formula & symmetry & theory & G [GPa] \\
\hline
orthorhombic Ca$_{3}$(BN$_{2}$)$_{2}$ & Immm & ML-DFT (r2SCAN) & 38.7 \\
tetragonal BeOs$_{3}$Pt$_{12}$ & I4/mmm & ML-DFT (r2SCAN) & 100 \\
monoclinic CaAgGe$_{2}$ & P2$_{1}$/m & ML-DFT (r2SCAN) & 29.8 \\
orthorhombic SrLaAl & Cmcm & ML-DFT (r2SCAN) & 15.3 \\